Estimates from a network trained on simulations (not calculations)

ML-r2SCAN+rVV10 run on ScCuSi3 [Cmmm] finished: total magnetic moment per atom = 0.000 Bohr magnetons per atom
ML-DFT (r2SCAN) run on Mg6Ir5Zn [Cmmm] finished: absorption cross section per unit volume of a small sphere in water from 700 to 1350 nm = 3.82 μm²/μm³
ML-DFT (r2SCAN) run on SrAgScSe2S [Cmcm] finished: electronic band gap at the r2SCAN level without SOC = 1.32 eV
ML-r2SCAN+rVV10 run on MnTaSe4 [R-3m] finished: energy of formation including the spin-orbit interaction = -0.79 eV atom⁻¹
ML-DFT (r2SCAN) run on BaCaV4N8 [P-31m], at 300 K finished: 90% thermal conductivity accumulation frequency = 273 1/cm
ML-r2SCAN+rVV10 run on Cd3Se2Cl2 [C2/m] finished: estimated minimum direct band gap with spin-orbit coupling = 1.87 eV
ML-r2SCAN+rVV10 run on La6As2Po3S [C2/m] (remark: probably metallic, and in good metals electrons carry most of the heat) finished: amorphous limit of the lattice thermal conductivity = 0.460 W/mK
ML-DFT (r2SCAN) run on Sc6RhIr5 [Cmmm] finished: plasmonic figure of merit −ε′/ε″ at 633 nm = 0.85
ML-r2SCAN+U shifted to the HSE06 gap run on NiMoF6 [R-3] finished: refractive index for 589 nm light polarised parallel to the c-axis = 1.69
ML-DFT (r2SCAN) run on BaSrNiP4Pt [Amm2] finished: interband ε2 at 0.5 eV = 18.7
ML-DFT (r2SCAN) run on Y2Ni7Bi4Sb4 [Cmcm] finished: interband ε2 at 1 eV = 34.1
ML-r2SCAN+U shifted to the HSE06 gap run on PbZn2MnF8 [I-4] finished: optical anisotropy Δn in the long-wavelength limit = 0.0065
ML-r2SCAN+U and HSE06 run on La3SnGa5O14 [P321] finished: IIR of the strongest band = 2032 km/mol
ML-DFT (r2SCAN) run on Ba5Al3C [P6_3/mcm] finished: CIELAB lightness L* = 72.7
ML-DFT (r2SCAN) run on Mg6AlSi2 [Immm] finished: plasmonic figure of merit −ε′/ε″ at 633 nm = 0.17
ML-r2SCAN+rVV10 run on TiNa2S6 [C2/m] finished: vm = 2.56 km/s
ML-DFT (r2SCAN) run on Lu2Mg2BeHfTi2O12 [I4_1/acd], T/K = 300 finished: anharmonic linewidth/frequency (heat-capacity-weighted, %) = 2.55
ML-r2SCAN+rVV10 run on Zn2P2Te6 [Im-3m] finished: energy spacing of the two uppermost valence bands = 0.007 eV
ML-hybrid DFT (HSE06) run on Rb2SnAs2O6 [P-3m1] finished: estimated minimum direct band gap with spin-orbit coupling = 4.39 eV
ML-DFT (r2SCAN) run on LaHfCr4Al2 [P-6m2] finished: transport spin polarisation = 7 %
ML-DFT (r2SCAN) run on Ca2Ag4Ga3Sn [P-4m2] finished: cohesive energy Ec = 3.01 eV atom⁻¹
ML-DFT (r2SCAN) run on RbNa2Rh3F12 [R-3m] finished: volume = 15.0 Å3/atom
ML-r2SCAN shifted to the HSE06 gap with spin–orbit coupling run on BiBO3 (bismuth orthoborate) [P6_322] finished: threshold energy for direct absorption of 1 per micrometer = 3.70 eV
ML-DFT (r2SCAN) run on Al4PtSe [P4/mcc] finished: vibrational Helmholtz free energy at 298 K = -7 meV/atom